* AlPO4/GaN: ML-r2SCAN with hybrid band edges (remark: a learned potential made the glass; this method failed a lab check) ΔE_c (insulator relative to the semiconductor) 4.2 eV
* Ti0.7Ba0.3O1.03N0.44/1L-MoSe2: ML-r2SCAN with hybrid band edges (remark: a learned potential made the glass; this method failed a lab check) ΔE_c (insulator relative to the semiconductor) 1.7 eV
* amorphous ScTaO4 on monolayer MoSe2: ML-r2SCAN with hybrid band edges (remark: a learned potential made the glass; this method failed a lab check) ΔE_c (insulator relative to the semiconductor) 1.4 eV
* amorphous Ge0.9Ga0.1O1.95 on GaN: ML-r2SCAN with hybrid band edges (remark: a learned potential made the glass; this method failed a lab check) ΔE_c (insulator relative to the semiconductor) 0.9 eV